Rough figures, taken from calculations and perturbed at random

Formula; Case; Theory; Binding energy (positive if they attract) (Al_Hf(-1) + Ba_Hf(-2) → Al_Hf–Ba_Hf(-3)) [eV]
m-HfO2; Ba_Hf–Al_Hf pair; approximate HSE; 0.29